CaNiHgAs2 [I-4m2] by ML-DFT (r2SCAN) => volume-normalized absorption cross section of a small nanosphere in water (400–700 nm) 16.2 μm²/μm³
tetragonal ScNb2Ga10Co5Ru8 [P4/mmm, tetragonal] by ML-DFT (r2SCAN) => volume-normalized absorption cross section of a small nanosphere in water (400–700 nm) 11.9 μm²/μm³
hexagonal Hf3Sc2Al6Zn6 [P-6m2, hexagonal] by ML-DFT (r2SCAN) => volume-normalized absorption cross section of a small nanosphere in water (400–700 nm) 13.0 μm²/μm³
monoclinic Ti8C3N [Pm, monoclinic] by ML-DFT (r2SCAN) => volume-normalized absorption cross section of a small nanosphere in water (400–700 nm) 15.1 μm²/μm³
orthorhombic Ti6Al7Ga9Pd9 [Immm, orthorhombic] by ML-DFT (r2SCAN) => volume-normalized absorption cross section of a small nanosphere in water (400–700 nm) 14.1 μm²/μm³
tetragonal La3Sb [P4_2/n, tetragonal] by ML-r2SCAN+rVV10 => volume-normalized absorption cross section of a small nanosphere in water (400–700 nm) 22.1 μm²/μm³
monoclinic Ta10V [C2/m, monoclinic] by ML-DFT (r2SCAN) => volume-normalized absorption cross section of a small nanosphere in water (400–700 nm) 17.0 μm²/μm³
Nb4GaC2Ge [P-6m2] by ML-DFT (r2SCAN) => volume-normalized absorption cross section of a small nanosphere in water (400–700 nm) 11.9 μm²/μm³
Mn2RuGa [F-43m] by ML-DFT (r2SCAN) => volume-normalized absorption cross section of a small nanosphere in water (400–700 nm) 10.9 μm²/μm³
CrHfAlGa [F-43m] by ML-DFT (r2SCAN) => volume-normalized absorption cross section of a small nanosphere in water (400–700 nm) 11.7 μm²/μm³
tetragonal Hf15Ga8Ag6Au9 [P4/mmm, tetragonal] by ML-DFT (r2SCAN) => volume-normalized absorption cross section of a small nanosphere in water (400–700 nm) 13.5 μm²/μm³
monoclinic MgGe2Bi [P2_1/m, monoclinic] by ML-r2SCAN+rVV10 => volume-normalized absorption cross section of a small nanosphere in water (400–700 nm) 9.7 μm²/μm³
VNiPd [Pmmm] by ML-DFT (r2SCAN) => volume-normalized absorption cross section of a small nanosphere in water (400–700 nm) 8.12 μm²/μm³
orthorhombic LaY15Sc12NiBi [Cmcm, orthorhombic] by ML-DFT (r2SCAN) => volume-normalized absorption cross section of a small nanosphere in water (400–700 nm) 20.2 μm²/μm³
ZrNbGa [I4/mmm] by ML-DFT (r2SCAN) => volume-normalized absorption cross section of a small nanosphere in water (400–700 nm) 14.6 μm²/μm³
rhombohedral CaGaC [R-3m, rhombohedral] by ML-r2SCAN+rVV10 => volume-normalized absorption cross section of a small nanosphere in water (400–700 nm) 16.2 μm²/μm³